Ge₃O₈As(201) [P-4], from the bulk band edges | ML-r²SCAN+rVV10 | IP 7.05 eV
Er₂WO₆(001) [P-1], from the bulk band edges | ML-HSE06 (remark: 4f levels left out) | IP 7.58 eV